{"compound": "NaGaF4", "space_group": "P3m1", "method": "ML-r2SCAN+U", "isochoric specific heat at 298 K [J/(g K)]": 0.748}
{"compound": "Sb₂Se₅", "space_group": "I4/m", "method": "ML-r2SCAN+rVV10", "isochoric specific heat at 298 K [J/(g K)]": 0.262}
{"compound": "Hf6Zr2Te9Se3", "space_group": "P21/m", "method": "ML-r2SCAN+rVV10", "isochoric specific heat at 298 K [J/(g K)]": 0.182}
{"compound": "zinc beryllium sulfide (ZnBeS₂)", "space_group": "Pna2₁", "method": "ML-r2SCAN", "isochoric specific heat at 298 K [J/(g K)]": 0.585}
{"compound": "double perovskite Ba₂CoMoO₆", "method": "ML-r2SCAN+U", "isochoric specific heat at 298 K [J/(g K)]": 0.385}
{"compound": "manganese iron cobalt oxide (Mn₂FeCoO₆)", "space_group": "R3", "method": "ML-r2SCAN+U", "isochoric specific heat at 298 K [J/(g K)]": 0.580}
{"compound": "Mg₂O₇Si₂Sr", "space_group": "C2/c", "method": "ML-r2SCAN", "isochoric specific heat at 298 K [J/(g K)]": 0.673}
{"compound": "ClO₃SeTb", "space_group": "Pnma", "method": "ML-r2SCAN", "isochoric specific heat at 298 K [J/(g K)]": 0.374}
{"compound": "BaNbO₆Sb", "space_group": "P3̄1c", "method": "ML-r2SCAN", "isochoric specific heat at 298 K [J/(g K)]": 0.384}
{"compound": "strontium calcium silver phosphide (SrCaAg₂P₂)", "space_group": "P3̄m1", "method": "ML-r2SCAN", "isochoric specific heat at 298 K [J/(g K)]": 0.349}
{"compound": "InKO₈Se₂", "space_group": "R3̄", "method": "ML-r2SCAN", "isochoric specific heat at 298 K [J/(g K)]": 0.509}
{"compound": "Ge₅O₄PPmS₆", "space_group": "I4₁/acd", "method": "ML-r2SCAN", "isochoric specific heat at 298 K [J/(g K)]": 0.441}
{"compound": "AgGe₂S₄V", "space_group": "P4̄2m", "method": "ML-r2SCAN", "isochoric specific heat at 298 K [J/(g K)]": 0.421}
{"compound": "tantalum niobium vanadium oxide (TaNbV₂O₁₀)", "space_group": "P4/n", "method": "ML-r2SCAN", "isochoric specific heat at 298 K [J/(g K)]": 0.475}
{"compound": "MgAl2SnAs4", "space_group": "I-42m", "method": "ML-r2SCAN+rVV10", "isochoric specific heat at 298 K [J/(g K)]": 0.364}
{"compound": "Gd3P2Au12O25", "space_group": "Cmcm", "method": "ML-r2SCAN", "isochoric specific heat at 298 K [J/(g K)]": 0.245}